crystal & space group & case & theory & remark & result \\
\hline
a-Te33Ge32Sb23Se12 & - & - & ML-r2SCAN with HSE06's shift & a learned potential made the glass; this method failed a lab check & predicted Eg (Tauc) 0.45 eV \\
orthorhombic Mg2NiB10 & Pbam & - & ML-r²SCAN & - & predicted energy band gap 0.00 eV \\
cubic Cs8Ga5H15 & Fd-3 & - & ML-r2SCAN and HSE06 & - & ε(0) 8.4 \\
cubic SrTiO3(110) with a cubic SiC2N4(110) overlayer & - & - & ML-r2SCAN+rVV10 & this method failed a lab check & work per unit area to separate the interface into two free surfaces 0.95 J m-2 \\
P63/mmc Sr(10-10) on P63/mmc SrAgP(10-14), fit 2 & - & - & ML-r2SCAN+rVV10 & this method failed a lab check & work per unit area to separate the interface into two free surfaces 1.20 J m-2 \\
NiTe2/1L PtS2 & - & - & ML-r2SCAN+rVV10 with HSE06 band edges & this method failed a lab check & n-type barrier height 0.68 eV \\
rhombohedral BeLu2Te4 & R-3m & - & ML-r2SCAN+rVV10 & without LO-TO splitting & maximum zone-center phonon frequency (no LO-TO splitting) 459 cm^-1 \\
monoclinic CuAlI2Br2 & C2 & - & ML-r2SCAN+rVV10 & - & formation energy from the elements -0.77 eV atom⁻¹ \\
orthorhombic Sr4Y28Ge7CN24 & Pmm2 & - & ML-r²SCAN & - & modulus of elasticity in shear 86 GPa \\
Rh in the Cu matrix (T = 650 K) & - & - & ML-r²SCAN & - & segregation free energy at grain boundaries (ΔF_seg) -0.13 eV \\
cubic ScNbGaNiRh3 & F-43m & - & ML-r²SCAN & - & predicted energy band gap 0.00 eV \\
a-ZnO-GeO2-HfO2 (molar ratio 54:42:4) & - & - & ML-r²SCAN & a learned potential made the glass & εs 11.2 \\
Ra2GaCrO5 & Ima2 & - & ML-HSE06 & - & ion-clamped dielectric constant 3.97 \\
orthorhombic Mg14LiGa & Pmmn & - & ML-r²SCAN & - & predicted energy band gap 0.00 eV \\
cubic Cu3Au(110) on trigonal La2O3(0001) & - & - & ML-r2SCAN+rVV10 with HSE06 band edges & this method failed a lab check & n-type barrier height 2.10 eV \\
monolayer α-In2Se3 (octahedral In down) on NbS2 & - & - & ML-r2SCAN+rVV10 & - & rigid work of separation 0.27 J m-2 \\
OsAl2 & I4/mmm & - & ML-HSE06 & - & predicted energy band gap 0.94 eV \\
I4/mcm Ta5Ge3(110) on Im-3m Ta(110) & - & - & ML-r2SCAN+rVV10 & this method failed a lab check & work per unit area to separate the interface into two free surfaces 4.82 J m-2 \\
a-P2O5-ZrO2-Al2O3 (molar ratio 51.2:40:8.8) & - & - & ML-r2SCAN+rVV10 & a learned potential made the glass & density 3.11 g/cm^3 \\
rhombohedral Li2CaMgCl6 & R3 & - & ML-r²SCAN & - & effective mass of a hole (m*h) 4.2 m₀ \\
a-C54H21Al20O5 (2.405 g/cc) & - & - & ML-r²SCAN & a learned potential made the glass & εs 10.9 \\
P63/mcm Ti5Si3(0001) on Pm-3m TlCl(110) & - & - & ML-r2SCAN+rVV10 with HSE06 band edges & this method failed a lab check & n-type barrier height -0.02 eV \\
V5Ag4Au4Sn & P4/nmm & (001) surface & ML-r²SCAN & - & *OOH adsorption energy ΔE from r2SCAN 4.01 eV \\
two-layer Na2Sn(OH)6 & - & - & ML-r2SCAN+rVV10 & this method failed a lab check & energy per unit area required to separate the layers 0.434 J m-2 \\